Machine-learning estimates, not calculations

surrogate HSE06 predicts that Ga occupying one Si site and Al at a site normally held by Si side by side in diamond cubic Si (space group Fd-3m) (remark: shallow levels aren't counted) has a transition level above valence band (0/-1) of 0.41 eV.